Task: estimate the ML-r2SCAN+rVV10 result for La12SiO20 (space group I23).
Answer: bulk modulus K 114 GPa

Task: estimate the ML-r2SCAN result for NbIrPd5Pt2 (space group Pnma).
Answer: heat of formation -0.27 eV atom⁻¹